Machine-learning estimates (not simulated directly):

| compound | space group | case | theory | remark | transition level above valence band (0/-1) [eV] |
|---|---|---|---|---|---|
| tungsten disulfide | P6₃/mmc | vanadium-on-tungsten substitution | ML-hybrid DFT (HSE06) | further charges may be stable | 0.13 |
| strontium oxide | Fm-3m | arsenic-on-oxygen substitution (AsO) | ML-DD-RSH-CAM | further charges may be stable | 4.17 |
| Sr15HgSn8O32 | Pm | Hg vacancy | ML-r²SCAN with HSE06 band edges | further charges may be stable | 1.09 |
| Pb2ZrTiO6 | R3m | V on Zr's site | ML-hybrid DFT (HSE06) | further charges may be stable | 2.22 |
| Lu2Si2O7 | P21/m | Al on Si's site | ML-r²SCAN with HSE06 band edges | further charges may be stable | 1.39 |
| NaNb3O8 | Ibam | Ti on Nb's site | ML-r²SCAN with HSE06 band edges | further charges may be stable | 0.94 |
| GaZnON | Pca2₁ | sulfur-on-oxygen substitution (SO) | ML-r²SCAN with HSE06 band edges | further charges may be stable | 3.35 |
| ScY₃O₆ | Ia-3 | promethium-on-yttrium substitution (PmY) | ML-r²SCAN with HSE06 band edges | further charges may be stable; 4f levels left out | 5.14 |
| calcium selenogallate | Fddd | magnesium-on-gallium substitution (MgGa) | ML-r²SCAN with HSE06 band edges | further charges may be stable | 0.43 |
| Mg₃TeSe₂ | Cc | nickel-on-magnesium substitution (NiMg) | ML-DD-RSH-CAM | further charges may be stable | 2.85 |
| Ag10Si4O13 | P-1 | Al on Si's site | ML-r²SCAN with HSE06 band edges | further charges may be stable | 0.77 |
| GaInBa₂O₅ | Imma | lanthanum-on-barium substitution (LaBa) | ML-r²SCAN with HSE06 band edges | further charges may be stable | 3.12 |
| ordered Ga₀.₅Al₀.₅P | P-4m2 | magnesium-on-gallium substitution (MgGa) | ML-r²SCAN with HSE06 band edges | further charges may be stable | 0.05 |
| ordered Cd₀.₇₅Zn₀.₂₅Te | P-43m | cobalt-on-cadmium substitution (CoCd) | ML-r²SCAN+rVV10 with HSE06 band edges | further charges may be stable | 1.46 |
| orthorhombic Ag2ScTbSe4 | Cmm2, #35 | antisite silver on the terbium sublattice | ML-r²SCAN with HSE06 band edges | further charges may be stable; 4f levels left out | 0.00 |
| WLa₂O₆ | Pmn2₁ | magnesium-on-lanthanum substitution (MgLa) | ML-r²SCAN with HSE06 band edges | further charges may be stable | 1.16 |
| RuGe | P2₁3 | vanadium-on-germanium substitution | ML-hybrid DFT (HSE06) | further charges may be stable | 0.24 |
| NbCaLi₃GeS₆ | C2/m | lithium vacancy (VLi) | ML-r²SCAN+rVV10 with HSE06 band edges | further charges may be stable | 0.11 |
| Hg₂Ag₂SiSe₃S₂ | P1 | selenium-on-mercury antisite defect (SeHg) | ML-r²SCAN+rVV10 with HSE06 band edges | further charges may be stable | 0.98 |
| CsSSe3 | P21/c | Cs vacancy | ML-r²SCAN+rVV10 with HSE06 band edges | further charges may be stable | 0.38 |
| ScSbTe₃ | Pnma | magnesium-on-scandium substitution (MgSc) | ML-r²SCAN+rVV10 with HSE06 band edges | further charges may be stable | 0.00 |
| platinum disulfide | R-3m | hydrogen-on-sulfur substitution (HS) | ML-hybrid DFT (HSE06) | further charges may be stable | 1.47 |
| LaV₂O₉I | Pbcm | nitrogen-on-oxygen substitution (N_O) | ML-hybrid DFT (HSE06) | further charges may be stable | 1.92 |
| ordered MgSe₀.₇₅S₀.₂₅ | Pmn2₁ | antimony-on-selenium substitution (SbSe) | ML-hybrid DFT (HSE06) | further charges may be stable | 1.91 |